Approximate values from a learned model for possibly hypothetical materials (not simulated directly)

Y2Co6PdRuAu6 (space group Amm2) by ML-r²SCAN -> energy of the lowest plasmon mode 12 eV
PtSb(10-11) [P63/mmc] on a holmium(10-10) [P63/mmc] substrate by ML-r2SCAN+rVV10 -> work function of PtSb minus that of Ho 1.4 eV